Task: estimate the ML-r2SCAN result for CaF3Zn4 (#47).
Answer: plasma energy 4.80 eV

Task: estimate the ML-r2SCAN result for AlFe2W (#225).
Answer: plasma energy 3.89 eV

Task: estimate the ML-r2SCAN result for Ga5La6Sc (#71).
Answer: plasma energy 2.52 eV

Q: What does ML-r²SCAN+rVV10 give for Ba3C2N4 (#164)?
A: The plasma energy is 1.77 eV.

Q: What does ML-r2SCAN give for CFe2Ge (#63)?
A: The plasma energy is 2.64 eV.

Task: estimate the ML-r2SCAN result for Ga13Ir2Nb2Ru4Ti (#123).
Answer: plasma energy 3.32 eV

Q: What does an ML model of the bands' velocities (r²SCAN, with PBEsol's spin-orbit correction) give for Ge4Nb5 (#92)?
A: The plasma energy ħω_p (r2SCAN) is 2.33 eV.

Q: What does ML-r2SCAN give for Ga3IrSr3V7 (#164)?
A: The plasma energy is 1.93 eV.

Task: estimate the ML-r²SCAN+rVV10 result for C5InSr (#1).
Answer: plasma energy 3.82 eV

Q: What does ML-r2SCAN give for Cu3IrSi (#166)?
A: The plasma energy is 5.40 eV.

Q: What does ML-r²SCAN+rVV10 give for SeSiZr (#62)?
A: The plasma energy is 1.72 eV.

Task: estimate the ML-r²SCAN, from the Fermi surface result for CuPSi (#194).
Answer: mean plasma frequency 4.68 eV